# Machine-learning estimates for real and hypothetical materials (not calculations)

## FeAl on Ge(111)
ML-r2SCAN with HSE06 band edges results
remark: this method failed a lab check
n-type barrier height: 0.5 eV